Estimates for ideal, clean interfaces

rhombohedral ZnTiO3(0001) on monoclinic Ga4GeO8(20-1) by surrogate r2SCAN+rVV10 -> W_sep 0.5 J/m²